Rough figures, taken from calculations and perturbed at random.

In this work, the highest saddle-point energy for solute jumps for vacancy-assisted diffusion of substitutional scandium on gallium sites in GaSb (charge state -3) at the approximate HSE level is 0.66 eV.
In the case of the (F<sub>O</sub> + V<sub>O</sub>) complex in sinoite (Si<sub>2</sub>N<sub>2</sub>O) (remark: the host may rearrange around F_O(0)), the E<sub>bind</sub> (neutral defects, positive = bound) from approximate HSE is about 0.20 eV.
Going by approximate HSE, the migration energy barrier E<sub>m</sub> parallel to the (0 0 1) plane for vacancy-assisted diffusion of substitutional carbon on oxygen sites in SnO (P4/nmm, tetragonal, charge state 0) should be 0.6 eV.
For a GdTaO<sub>4</sub>(11-1)/Sr<sub>4</sub>As<sub>2</sub>O(001) junction (remark: 4f levels left out), approximate r2SCAN+rVV10 with HSE06 band edges gives the valence band offset (GdTaO<sub>4</sub> relative to Sr<sub>4</sub>As<sub>2</sub>O) as about -3.99 eV.
Approximate r2SCAN (Ansatz, on VASP's structure) predicts the segregation energy relative to the bulk for the S dopant in a void of the amorphous Ti<sub>0.50</sub>(Si,Ge)0.50 contact layer on Si<sub>0.5</sub>Ge<sub>0.5</sub> (wide sample 3, site 1, coordinated by 1 Ti, 3 Ge and 3 Si) to be -2.05 eV.
For KNb0.75Sb0.25O3/SrHfO3 on PrScO3(001) (remark: this method failed a lab check: barrier for electrons), approximate dielectric-dependent hybrid+SOC gives the conduction band offset (SrHfO<sub>3</sub> relative to KNb<sub>0.75</sub>Sb<sub>0.25</sub>O<sub>3</sub>) as about 3.21 eV.
Evaluating the E<sub>bind</sub> (neutral defects, positive = bound) for interstitial H next to interstitial H in 3C-SiC (F-43m) with approximate HSE gives about 2.53 eV.
In the case of migration of the tantalum interstitial in HfZrO<sub>4</sub> (Pc, ordered ferroelectric, charge state +5) (remark: The r2SCAN search in the smaller supercell gave a path whose top lies 0.3 eV above this path's highest saddle in that same cell; r2SCAN's barrier changed by -0.65 eV from the smaller supercell to the larger, so it may not be converged in the cell's size), the E<sub>m</sub> along [1 0 -1] from approximate HSE is 3.11 eV.
